Rough figures, taken from calculations and perturbed at random

## alpha-aluminium oxide in R-3c, rhombohedral, nearest-neighbor Zn_{Al}–V_{O} pair
approximate hybrid DFT (HSE06) results
binding energy (positive if they attract) (Zn_Al(-1) + v_O(0) → Zn_Al–v_O(-1)): 1.2 eV